Estimated by a model fitted to DFT

- Pm-3m NbIr3(110) on I4/mmm TiGa3(112): ML-estimated r2SCAN+rVV10 interfacial work of separation 4.52 J m-2
- P-3m1 HfTe2(0001) on Cmc21 Ag2GeS3(110): ML-estimated r2SCAN+rVV10 (remark: this method failed a lab check: work of separation) interfacial work of separation 0.25 J m-2